Estimates, from a fitted model

Columns: ML-estimated bulk modulus [GPa]; ML-estimated volume per atom [Å³]; ML-estimated thermal conductivity κ [W/(m K)]; ML-estimated highest optical phonon frequency [cm⁻¹]
tetragonal Cu0.892Ga5.443La0.06Se7.605 (P-42m): 46.1, 23.8, 2.69, 278
TbLa3Sb3: 65, 31.0, 2.21, 176
H3Pb3IO2: 27.3, 19.13, 1.53, 1892
Zn1.2Cd1.8Sb2: 47.4, 26.0, 1.26, 164
Hf4Al3PdIr2: 166, 17.57, 11.7, 349
Se4S3: 10.7, 26.9, 1.49, 373
HoVP4O14: 47.0, 13.32, 2.60, 1331
NbCo3: 217, 12.22, 43.3, 263